Please note that all values here are machine-learned estimates of the indicated method's results, not actual calculations or measurements. Some random noise has been added.

Based on ML-HSE06, the total binding energy (neutral cluster relative to all its separate neutral parts, positive if bound) for the vacancy-centred BeCV cluster in silicon is estimated at about 1.90 eV.
ML-r2SCAN relaxed film-substrate work of separation for Sb(0001) deposited over 6.1 F atoms per square nanometre on LaGaO3(120) (orthorhombic perovskite structure) (remark: not checked against measurements): 0.9 J/m².
For the binding energy (cost of moving the two defects far apart, all species neutral) for the 1NN complex of the Ti_i defect with Li on the B sublattice in bulk hexagonal BN, the ML-HSE06 value is 7.4 eV.
Here the pair binding energy for the nearest-neighbour configuration of an extra Au atom between lattice sites and the Ni_B substitutional defect in BAs (remark: all defects neutral) is given by ML-HSE06 as 2.7 eV.
The short answer is that the ML-HSE06 binding energy (separated minus paired, all defects neutral) for the nearest-neighbour pair of substitutional Ta on the Ge site and the Nb interstitial in SiGe, ordered as zinc blende (the real alloy is random) is about 1.5 eV.
The predicted relaxed separation work (lower of the values for leaving the impurity on the film or on the substrate) for Nb(110) bonded to TiN(001) (rock salt structure) with Cl at 1 monolayer coverage in between (remark: this method has passed no lab check, and failed one on pairs that react), using ML-r2SCAN+rVV10, is 1.8 J/m².
The entry for an overlayer of In(101) on TaN-ended Ta2N(11-21) (ε-Fe2N structure) with O impurities at 9.8e14 cm⁻² at the buried interface (remark: not checked against measurements) records the ML-r2SCAN relaxed work of separation (cost per unit area of detaching the film, with the impurity on the more favourable face) as 0.33 J/m².
ML-r2SCAN predicts the relaxed separation work (lower of the values for leaving the impurity on the film or on the substrate) for the Ru(0001)/O-ended PdCoO2(0001) (delafossite structure) stack with C at a dose of 4.2e14 cm^-2 between the layers (remark: not checked against measurements) to be 2.5 J/m².
ML-HSE06 neutral-pair binding energy (positive when the pair is more stable than its separate neutral parts) for substitutional Ca directly beside Sn at a site normally held by Ge in Ge (Fd-3m): 0.6 eV.
The ML-r2SCAN prediction for the work of adhesion (energy per area to part the interface into relaxed surfaces, leaving the impurity where the energy is lower) of the Sn(100)/tetragonal zirconia-type ZrO2(001) interface after the addition of Ti at 1 monolayer coverage (remark: not checked against measurements) is 2.06 J/m².
The binding energy (neutral pair relative to its separate neutral parts, positive if bound) obtained with ML-HSE06 for a defect pair in TiO2 (P42/mnm) with an extra Mo atom between lattice sites next to the C interstitial is about 1.9 eV.
The ML-HSE06 value of the neutral binding energy (referenced to the two isolated neutral defects, positive if pairing is favoured) for the nearest-neighbour configuration of La substituting for Si and the Li_i defect in silicon is 1.7 eV.
Modelling Ru at an interstitial site at the boundary between Si(001) and a film of amorphous Al0.6Si0.4O1.7 (remark: an idealized interface; a learned potential made the glass) with ML-r2SCAN, one finds that the segregation energy per dopant atom is -0.19 eV.
At the ML-HSE06 level, the complex binding energy (sum of the two neutral formation energies minus that of the neutral pair) for a single B interstitial as a nearest neighbour of a vacant Zn site in zinc-blende ZnTe is about 4.3 eV.
